Estimates for ideal, clean interfaces

compound  theory  work of separation W_sep [J/m²]
Al2TiO5(011)/Ca2GeO4(100) interface  surrogate r2SCAN+rVV10  0.91
I4/mmm HfH2(101) on P63/mmc Ti2AlC(0001)  surrogate r2SCAN+rVV10  3.34
Fddd Sc2S3(001) on P-3m1 Ge2Sb2Te5(0001)  surrogate r2SCAN+rVV10  0.4
DyH2(111)/HoRh(111) interface  surrogate r2SCAN+rVV10  2.08